ML-hybrid DFT (HSE06) predicts that a (010)-oriented surface of orthorhombic Cd2AsN3 (space group Cmc21, no. 36) (from the bulk band edges) has an IP of 5.91 eV.
ML-DFT (r2SCAN) gives a (112)-oriented surface of orthorhombic Y2NpO6 (space group Immm, no. 71) (from the bulk band edges) an IP of 6.00 eV.
ML-hybrid DFT (HSE06) predicts that a (101)-oriented surface of monoclinic Cs3KSnO4 (space group Cc, no. 9) (from the bulk band edges) has an IP of 3.98 eV.
ML-hybrid DFT (HSE06) predicts that a (241)-oriented surface of orthorhombic Ni3FeO4 (space group Cmmm, no. 65) (from the bulk band edges) has an IP of 4.59 eV.
ML-DFT (r2SCAN) gives a (001)-oriented surface of tetragonal Mn4OF6 (space group P42/nmc, no. 137) (from the bulk band edges) an IP of 5.36 eV.
ML-DFT (r2SCAN) gives a (010)-oriented surface of monoclinic C7H11N3O4 (space group P21, no. 4) (from the bulk band edges) an IP of 6.07 eV.
ML-DFT (r2SCAN) gives a (100)-oriented surface of tetragonal Sr3NdGaF12 (space group P4mm, no. 99) (from the bulk band edges) (remark: 4f levels left out) an IP of 8.07 eV.
ML-hybrid DFT (HSE06) gives a (11-1)-oriented surface of triclinic CsLuV2Ag2O8 (space group P-1, no. 2) (from the bulk band edges) an IP of 6.83 eV.
ML-hybrid DFT (HSE06) gives the (100) surface of CdC12N2H10Br2 (space group P-1) (from the bulk band edges) an IP of 6.77 eV.
ML-r2SCAN+U predicts that a (33-1)-oriented surface of monoclinic Cu2MgSiO5 (space group C2/m, no. 12) (from the bulk band edges) has an IP of 6.44 eV.
ML-r2SCAN+U predicts that a (010)-oriented surface of orthorhombic Sr2Cu2O5 (space group Pna21, no. 33) (from the bulk band edges) has an IP of 4.96 eV.
ML-hybrid DFT (HSE06) predicts that a (100)-oriented surface of monoclinic Ca2Zn2As3 (space group C2/m, no. 12) (from the bulk band edges) has an IP of 2.74 eV.
ML-DFT (r2SCAN) predicts that a (101)-oriented surface of triclinic CaBe2Zn3Cu4Si2S12 (space group P-1, no. 2) (from the bulk band edges) has an IP of 5.33 eV.
ML-hybrid DFT (HSE06) gives a (001)-oriented surface of orthorhombic Mg2PdO3 (space group Immm, no. 71) (from the bulk band edges) an IP of 4.92 eV.
ML-r2SCAN+U gives a (010)-oriented surface of monoclinic V3OF11 (space group Pc, no. 7) (from the bulk band edges) an IP of 8.87 eV.
ML-hybrid DFT (HSE06) gives the (110) surface of Ga2AsN (space group I-42d) (from the bulk band edges) an IP of 5.37 eV.
ML-hybrid DFT (HSE06) gives a (22-1)-oriented surface of monoclinic AuGeAs (space group C2, no. 5) (from the bulk band edges) an IP of 4.99 eV.
ML-r2SCAN+rVV10 gives a (010)-oriented surface of triclinic AlSeO3 (space group P-1, no. 2) (from the bulk band edges) an IP of 6.60 eV.
ML-r2SCAN+rVV10 predicts that the (10-1) surface of Cs2HgH4 (space group P21/m) (from the bulk band edges) has an IP of 4.19 eV.
ML-DFT (r2SCAN) predicts that a (100)-oriented surface of triclinic Ba4Li10LaYS12 (space group P1, no. 1) (from the bulk band edges) has an IP of 4.87 eV.
ML-r2SCAN+rVV10 gives the (10-1) surface of GaTiO2(AsO4) (space group P-1) (from the bulk band edges) an IP of 8.28 eV.
ML-hybrid DFT (HSE06) predicts that a (110)-oriented surface of monoclinic In3GaW2N8 (space group P21, no. 4) (from the bulk band edges) has an IP of 6.29 eV.
ML-hybrid DFT (HSE06) gives a (10-11)-oriented surface of rhombohedral AgRhSe2 (space group R-3m, no. 166) (from the bulk band edges) an IP of 5.65 eV.
ML-hybrid DFT (HSE06) gives the (100) surface of BeGeN2 (space group Pna21) (from the bulk band edges) an IP of 6.84 eV.